Values estimated by a neural network for known or invented materials

## LiSc5Te5(110) in No. 12
ML-r2SCAN+rVV10 results
electron work function: 3.29 eV

## GaY3(0001) in No. 194
ML-DFT-r2SCAN results
electron work function: 3.37 eV

## Sn3ZnSr3(110) in No. 12
ML-DFT-r2SCAN results
electron work function: 2.80 eV

## NdPaSi2 in R-3m, (10-14) surface
ML-DFT-r2SCAN results
electron work function: 3.72 eV

## ScMg2Ag8 in C2/m, (10-1) surface
ML-r2SCAN+rVV10 results
electron work function: 4.11 eV

## CuNiSe4 in P21/c, (100) surface
ML-DFT-r2SCAN results
electron work function: 5.15 eV

## GaIn2Ni(10-10) in No. 194
ML-DFT-r2SCAN results
electron work function: 4.23 eV

## SrSi3NiGe8(021) in No. 59
ML-DFT-r2SCAN results
electron work function: 4.25 eV

## Pd4Sr4Si(310) in No. 86
ML-DFT-r2SCAN results
electron work function: 2.75 eV

## GeIr2O6 in C2/m, (001) surface
ML-r2SCAN+rVV10 results
electron work function: 6.10 eV

## Be5Co5Ru2W4 in Pm, (201) surface
ML-DFT-r2SCAN results
electron work function: 4.78 eV

## IrSn3Ac5(100) in No. 140
ML-DFT-r2SCAN results
electron work function: 2.88 eV

## Au3Hg8Zn(10-10) in No. 194
ML-DFT-r2SCAN results
electron work function: 4.22 eV

## MnCaAs2(001) in No. 129
ML-DFT-r2SCAN results
electron work function: 4.85 eV

## MnSr3N4(205) in No. 1
ML-DFT-r2SCAN results
electron work function: 2.32 eV

## MgTeSe4(100) in No. 12
ML-r2SCAN+rVV10 results
electron work function: 5.70 eV